Learned estimates of DFT results for known or invented materials (not simulated directly):

ML-r2SCAN+rVV10 with HSE06 band edges run on Pt2S6Sn in No. 12, substitutional aluminum on the tin site (remark: further charges may be stable) finished: trap level E_t − E_v (0/−) = 0.25 eV
ML-DFT (r2SCAN) run on HfNb on amorphous SiO2 (remark: a learned potential made the glass; this method failed a lab check) finished: effective metal work function = 3.78 eV
ML-DFT (r2SCAN) run on FNb3O7 in No. 8 finished: conduction-band effective mass = 0.86 m0
ML-hybrid DFT (HSE06) run on Na3O12Os2Rh2Y in No. 4 finished: estimated band gap E_g = 0.45 eV